ML estimates for materials that may not exist (not calculations)

With ML-r²SCAN+U+rVV10, we obtain for the (010) face of CoYF<sub>6</sub> [P-1] a surface energy γ of 0.46 J/m2. With ML-DFT (r2SCAN), we obtain for the (10-13) face of Li<sub>3</sub>GdAs<sub>2</sub> [P-3m1] a surface energy γ of 0.77 J/m2.